# A fitted model's guesses for known or invented materials (not first-principles results)

Calculations on the (110) surface plane of BiTlK2Br6 in Fm-3m with ML-r²SCAN+rVV10 yield an ionization potential of 6.00 eV.